Estimated by a model fitted to DFT

surrogate r2SCAN+rVV10 predicts that Pm-3m ZrIr3(111) on Pnma Cr3C2(001) has a work of separation of 4.85 J/m².
surrogate r2SCAN+rVV10 gives Cr$_{2}$O$_{3}$ (0001) (R-3c) covered by MoP (10-11) (P-6m2) (remark: this method failed a lab check: work of separation) a work of separation of 2.07 J/m².
surrogate r2SCAN+rVV10 gives TiAl$_{3}$ (101) (I4/mmm) covered by Nb$_{3}$Ge (111) (Pm-3n) a work of separation of 3.82 J/m².
surrogate r2SCAN+rVV10 predicts that CuInSe$_{2}$ (110) (I-42d) covered by AuSn (10-11) (P6$_{3}$/mmc) (remark: this method failed a lab check: work of separation) has a work of separation of 0.79 J/m².
surrogate r2SCAN+rVV10 predicts that Ni$_{3}$Se$_{2}$ (10-11) (R32) covered by ZrAl$_{3}$ (001) (I4/mmm) has a work of separation of 1.87 J/m².
surrogate r2SCAN+rVV10 gives ScGe (010) (Cmcm) covered by NdHg (111) (Pm-3m) a work of separation of 1.55 J/m².
surrogate r2SCAN+rVV10 gives TiO$_{2}$ (100) (P4$_{2}$/mnm) covered by CuMnAs (100) (P4/nmm) (remark: this method failed a lab check: work of separation) a work of separation of 0.93 J/m².
surrogate r2SCAN+rVV10 gives Fd-3m Si(111) on Cc Cu2SiSe3(010) a work of separation of 1.58 J/m².